Rough figures, taken from calculations and perturbed at random

approximate HSE06 run on monoclinic HfO2 [P21/c], interstitial H atom and the Ti_Hf substitutional defect on neighbouring sites finished: -2/-3 level, VBM-referenced = 5.61 eV
approximate HSE06 run on GaSb [F-43m], interstitial Ag diffusion, zinc-blende, charge +1 finished: hopping barrier for long-range diffusion (in all three dimensions) = 0.07 eV
approximate r2SCAN run on MgO, S interstitial in charge state 0, rock-salt finished: rate-limiting migration barrier (in all three dimensions) = 1.26 eV
approximate HSE06 run on bulk 2H-WSe2, P substituting for Se directly beside P substituting for Se (remark: P_Se–P_Se(0) has its parts in two layers) finished: binding energy (attraction positive) for P_Se(0) + P_Se(0) → P_Se–P_Se(0) = -0.16 eV
approximate HSE06 run on zinc-blende GaAs, complex of Te in place of one As atom and a vacancy on the As site (remark: the host may rearrange around Te_As–v_As(0); Te_As–v_As can rearrange into a lower defect; v_As can rearrange into a lower defect) finished: pair binding energy for a Fermi level at the conduction band's bottom = 0.25 eV
approximate HSE06 run on α-GaN, F_N-In_Ga pair finished: complex binding energy with E_F at the valence band's top = 0.16 eV
approximate HSE06 run on θ-Al2O3, vacancy of O next to interstitial H finished: binding energy (positive if they attract) (v_O(+2) + H_i(+1) → v_O–H_i(+3)) = -0.44 eV
approximate HSE06 run on crystalline InGaZnO4, with Ga and Zn ordered in rows, N at a site normally held by O directly beside the O vacancy finished: association energy for N_O(0) + v_O(+2) → N_O–v_O(+2) = 0.02 eV
approximate HSE06 run on 3C-SiC, Al on interstitial sites carrying total charge +3 finished: kinetic barrier to long-range diffusion (in all three dimensions) = 2.18 eV
approximate HSE06 run on bulk hexagonal BN, C atom occupying a N site next to C at a N site finished: fixed-charge binding energy for C_N(-1) + C_N(-1) → C_N–C_N(-2) = -1.05 eV
approximate r2SCAN run on Sc2O3 [Ia-3], C(i) carrying total charge +4, bixbyite finished: migration barrier (in all three dimensions) = 2.02 eV
approximate HSE06 run on wurtzite AlN [P63mc], N vacancy as a nearest neighbour of Li substituting for Al finished: distance of the -1/-2 level below the conduction band = 0.17 eV
approximate HSE06 run on Hf0.5Zr0.5O2 in hafnia's polar orthorhombic form, with Hf and Zr in alternate (001) planes, Ga_Hf substitutional defect directly beside Mg on the Hf sublattice (remark: the host may rearrange around Ga_Hf–Mg_Hf(+2); the host may rearrange around Ga_Hf–Mg_Hf(+1)) finished: transition level above valence band (+2/+1) = 1.01 eV
approximate r2SCAN run on In2O3 [Ia-3], interstitial Au diffusion, bixbyite, charge +3 finished: migration barrier (in all three dimensions) = 0.91 eV
approximate HSE06 run on m-ZrO2, Cl_O substitutional defect with Mg on the Zr sublattice as its nearest neighbour finished: charge-conserving binding energy for Cl_O(+1) + Mg_Zr(-2) → Cl_O–Mg_Zr(-1) = 1.85 eV
approximate HSE06 run on silicon, interstitial Li atom adjacent to Au substituting for Si finished: transition level below conduction band (-1/-2) = 0.2 eV